Estimates, from a fitted model

Columns: ML-estimated highest phonon frequency [cm⁻¹]; ML-estimated mean atomic volume [Å³]; ML-estimated Debye temperature [K]; ML-estimated formation enthalpy per atom [eV/atom]
intermetallic NaZn2Ru2: 310 16.26 298 0.00
NbGaNi2O6 (niobium gallium nickel oxide): 790 10.32 534 -2.06
Bi2Ni0.96Co0.04O6: 690 12.47 363 -1.02
LiNSC: 2100 17.72 246 -0.39
GdSiAu4Cr3O14: 960 14.27 280 -1.66
Sb2CI9: 550 41.3 103 -0.02
Cs3B2Cl9 (space group P-3m1): 830 30.4 131 -1.73
NaTmSe2: 190 24.9 246 -1.91